Rough figures, taken from calculations and perturbed at random

Crystal	Space group	System	Theory	Remark	Result
ordered crystalline indium gallium zinc oxide	P2/m, No. 10	diffusion of interstitial Fe, triply positive, unpaired electrons: 5	approximate HSE	-	migration energy barrier along the [0 1 0] direction 1.01 eV
ordered ferroelectric Hf₀.₅Zr₀.₅O₂	Pc, No. 7	diffusion of interstitial H, singly negative	approximate r²SCAN	-	migration energy barrier along the [0 0 1] direction 0.96 eV
monoclinic zirconium oxide	P2₁/c, No. 14	diffusion of interstitial Na, singly positive	approximate HSE	-	energy barrier for migration within the (-1 0 2) plane 2.62 eV
fcc platinum	Fm-3m, No. 225	vacancy-assisted diffusion of substitutional Ni on Pt sites	approximate r²SCAN	-	3D migration energy barrier Em 0.76 eV
wurtzite aluminium nitride	P6₃mc, No. 186	diffusion of interstitial Cl, singly negative	approximate r²SCAN	r2SCAN's barrier changed by +0.32 eV from the smaller supercell to the larger, so it may not be converged in the cell's size	energy barrier for migration within the (0 0 1) plane 1.09 eV
diamond-cubic germanium	Fd-3m, No. 227	diffusion of interstitial Zn, net charge 0	approximate r²SCAN	At the lowest form or the saddle a carrier is only weakly bound, and spreads over much of the supercell	3D migration energy barrier Em 0.69 eV
Si3N4	P63/m	vanadium migration by the interstitial mechanism, β-phase, charge +2, unpaired electrons: 3	approximate r²SCAN	-	migration energy barrier along the [0 0 1] direction 0.96 eV
monoclinic hafnium dioxide	P2₁/c, No. 14	vacancy-assisted diffusion of substitutional Sn on Hf sites, net charge -4	approximate r²SCAN	-	migration energy barrier along the [0 0 1] direction 2.92 eV